amorphous Hf58In42 oxide; ML-r2SCAN+rVV10 (remark: a learned potential made the glass); formation energy per atom (E_form) -2.97 eV atom⁻¹
amorphous Sr77Al23 oxynitride with 7% N; ML-r2SCAN+rVV10 (remark: a learned potential made the glass); formation energy per atom (E_form) -2.94 eV atom⁻¹
amorphous Hf91Bi9 oxynitride with 50% N; ML-r2SCAN+rVV10 (remark: a learned potential made the glass); formation energy per atom (E_form) -2.56 eV atom⁻¹
a-FeWP (atomic ratio Fe:W:P = 58:27:15); ML-r2SCAN (remark: a learned potential made the glass); formation energy per atom (E_form) 0.09 eV atom⁻¹
a-WFeB (atomic ratio W:Fe:B = 38:38:24); ML-r2SCAN (remark: a learned potential made the glass); formation energy per atom (E_form) 0.14 eV atom⁻¹
a-FeCoSiP (atomic ratio Fe:Co:Si:P = 61:21:9:9); ML-r2SCAN (remark: a learned potential made the glass); formation energy per atom (E_form) -0.08 eV atom⁻¹
non-crystalline GeSiSbSe (atomic ratio Ge:Si:Sb:Se = 16:24:13:47); ML-r2SCAN+rVV10 (remark: a learned potential made the glass); formation energy per atom (E_form) -0.18 eV atom⁻¹
non-crystalline TiSiSe (atomic ratio Ti:Si:Se = 30:25:45); ML-r2SCAN+rVV10 (remark: a learned potential made the glass); formation energy per atom (E_form) -0.69 eV atom⁻¹
non-crystalline ZrH (atomic ratio Zr:H = 64:36, ρ = 1.643 g/cm³); ML-r2SCAN+rVV10 (remark: a learned potential made the glass); formation energy per atom (E_form) -0.31 eV atom⁻¹
non-crystalline Si26.7B4.2Al3.8O65.3; ML-r2SCAN+rVV10 (remark: a learned potential made the glass); formation energy per atom (E_form) -2.93 eV atom⁻¹
amorphous Al67Ag21Sn6Te6 oxide; ML-r2SCAN+rVV10 (remark: a learned potential made the glass); formation energy per atom (E_form) -2.61 eV atom⁻¹
amorphous Al46Ni38Bi16 oxide; ML-r2SCAN+rVV10 (remark: a learned potential made the glass); formation energy per atom (E_form) -2.36 eV atom⁻¹
non-crystalline GeSe (atomic ratio Ge:Se = 2:98); ML-r2SCAN+rVV10 (remark: a learned potential made the glass); formation energy per atom (E_form) 0.08 eV atom⁻¹
non-crystalline Si13.1Al12.7Y10.1La1.5O62.6; ML-r2SCAN+rVV10 (remark: a learned potential made the glass); formation energy per atom (E_form) -3.34 eV atom⁻¹
amorphous Fe81W12Zr7; ML-r2SCAN (remark: a learned potential made the glass); formation energy per atom (E_form) 0.20 eV atom⁻¹
non-crystalline Ga19.6Ge11.3Al6.8O62.3; ML-r2SCAN+rVV10 (remark: a learned potential made the glass); formation energy per atom (E_form) -2.10 eV atom⁻¹
amorphous Al73Hf27 oxynitride with 39% N; ML-r2SCAN+rVV10 (remark: a learned potential made the glass); formation energy per atom (E_form) -2.56 eV atom⁻¹
non-crystalline In19.9Zn11.8Sn8.9O59.4; ML-r2SCAN+rVV10 (remark: a learned potential made the glass); formation energy per atom (E_form) -1.72 eV atom⁻¹
non-crystalline AsSbTeSe (atomic ratio As:Sb:Te:Se = 8:21:27:44); ML-r2SCAN+rVV10 (remark: a learned potential made the glass); formation energy per atom (E_form) -0.04 eV atom⁻¹
amorphous Ta29Se44Si27; ML-r2SCAN+rVV10 (remark: a learned potential made the glass); formation energy per atom (E_form) -0.47 eV atom⁻¹
non-crystalline Si27.6La4.8Ti1.7O65.9; ML-r2SCAN+rVV10 (remark: a learned potential made the glass); formation energy per atom (E_form) -3.10 eV atom⁻¹
non-crystalline GeAsSbTe (atomic ratio Ge:As:Sb:Te = 8:13:15:64); ML-r2SCAN+rVV10 (remark: a learned potential made the glass); formation energy per atom (E_form) 0.06 eV atom⁻¹
non-crystalline In24.2Al13.5Zr2O60.4; ML-r2SCAN+rVV10 (remark: a learned potential made the glass); formation energy per atom (E_form) -2.36 eV atom⁻¹
non-crystalline AlBOH (atomic ratio Al:B:O:H = 8:67:14:11, ρ = 2.124 g/cm³); ML-r2SCAN+rVV10 (remark: a learned potential made the glass); formation energy per atom (E_form) -0.48 eV atom⁻¹